These notes report only estimates from a machine-learned model of what the named methods would give, not calculations or measurements. Some random noise has been added.

Checked the ML-estimated r2SCAN relaxed adhesion energy (work per area to split the interface, minimized over which surface keeps the impurity) for an interface holding S at a dose of 2.1e14 cm^-2 between Pt(111) and LaInO3(001) (orthorhombic perovskite structure) (remark: not checked against measurements) and got about 0.6 J/m2.
ML-estimated r2SCAN+rVV10 puts the relaxed work of separation (impurity left on the energetically preferred surface) for the Pd(111)-on-Nb2O5(111) (B-type pentoxide structure) interface carrying N at 4.0 atoms per nm² (remark: this method failed a lab check: a work of adhesion's change between two substrates) at about 0.57 J/m2.
The short answer is that the ML-estimated r2SCAN work of separation after relaxation for rhombohedral perovskite-type LaAlO3(10-14) covered first with 1.1e15 atoms/cm² of B and then with Ag(111) (remark: not checked against measurements) is 0.68 J/m2.
Modelling the W(110)/SrO-ended cubic perovskite-type SrTiO3(001) stack with 6.6 atoms/nm² of C between the layers (remark: this method failed a lab check: a work of adhesion's change between two substrates) with ML-estimated r2SCAN+rVV10, one finds that the relaxed work of separation (impurity left on the energetically preferred surface) is 1.23 J/m2.
For a film of Bi(0001) on NiSi(011) (MnP structure) with a sheet density of 1.1e15 C atoms per cm² at the interface (remark: this method has passed no lab check, and failed one on pairs that react), ML-estimated r2SCAN+rVV10 gives the work of separation as 0.60 J/m².
The ML-estimated r2SCAN+rVV10 data give the relaxed adhesion energy (work per area to split the interface, minimized over which surface keeps the impurity) for antifluorite-type Li2O(111) coated with Sn(100), with 6.0e14 atoms/cm² of O at the boundary (remark: this method failed a lab check: a work of adhesion's change between two substrates) as 0.9 J/m2.
ML-estimated r2SCAN+rVV10 relaxed interfacial work of separation for the Ni(001)/X2 oxyorthosilicate-type Y2SiO5(-111) stack with a sheet density of 1.3e15 F atoms per cm² between the layers (remark: this method failed a lab check: a work of adhesion's change between two substrates): 1.5 J/m2.
For TiN(001)/CrB-type VB(101) with N at an areal density of 4.4 nm^-2 between film and substrate (remark: not checked against measurements), ML-estimated r2SCAN gives the relaxed adhesion energy (work per area to split the interface, minimized over which surface keeps the impurity) as 1.98 J/m2.
Going by ML-estimated r2SCAN, the film-substrate work of separation (including relaxation, with the impurity remaining on the surface where it is more stable) for the CoAl(110)/rock salt-type TiC(001) stack with 1.8 atoms of H per square nanometre between the layers (remark: not checked against measurements) should be 2.18 J/m².
For fluorite-type ThO2(111) coated with Bi(0001), with a sheet density of 3.3e14 Cl atoms per cm² at the boundary (remark: not checked against measurements), the ML-estimated r2SCAN separation energy per unit area (after relaxation, impurity kept on the side that minimizes the energy) is 0.1 J/m2.
The ML-estimated r2SCAN+rVV10 prediction for the separation energy per unit area (after relaxation, impurity kept on the side that minimizes the energy) of the Rh(111)/Ti-ended 312 MAX-type Ti3SiC2(0001) boundary decorated with 1.4e15 atoms/cm² of F (remark: this method has passed no lab check, and failed one on pairs that react) is 0.6 J/m2.
The ML-estimated r2SCAN functional places the impurity-modified work of separation for Ru(0001) on Si-ended La2SiO5(010) (X1 oxyorthosilicate structure) with O at 12.9 atoms per nm² between them (remark: not checked against measurements) at 0.29 J/m².
Entry for the Bi(0001)/anti-rutile-type Ti2N(111) interface with H at an areal density of 2.3 nm^-2 (remark: this method has passed no lab check, and failed one on pairs that react): ML-estimated r2SCAN+rVV10 relaxed separation work (lower of the values for leaving the impurity on the film or on the substrate) = 0.8 J/m².
ML-estimated r2SCAN | the Zr(0001)/Hf-ended HfB2(0001) (aluminium diboride structure) boundary decorated with 11.8 atoms of B per square nanometre (remark: not checked against measurements) | relaxed separation work (lower of the values for leaving the impurity on the film or on the substrate) | 5.2 J/m²
Next is the RuAl(110)/Re-ended rhenium diboride-type ReB2(0001) boundary decorated with C at an areal density of 11.8 nm^-2 (remark: this method has passed no lab check, and failed one on pairs that react), where ML-estimated r2SCAN+rVV10 puts the relaxed adhesion energy (work per area to split the interface, minimized over which surface keeps the impurity) at 4.2 J/m².
The work of separation (relaxed, with the impurity staying on whichever surface gives the lower energy) that ML-estimated r2SCAN assigns to Ag(001)/ζ-Fe2N-type Mo2C(111) with Cl at a dose of 5.1e14 cm^-2 between film and substrate (remark: not checked against measurements) is about 0.1 J/m².
